* ZrScPt2 (P4/mmm): ML-r²SCAN ε″ (interband, 1.5 eV) 13.0
* YFeO<sub>3</sub> (No. 62): ML-r²SCAN+U shifted to the HSE06 gap RI at 589 nm (along c) 2.26